Machine-learning estimates, not calculations

## film of Nb₂Se (100) on P (010)
surrogate r2SCAN+rVV10 results
remark: this method failed a lab check: work of separation
work of separation per unit area: 1.26 J m-2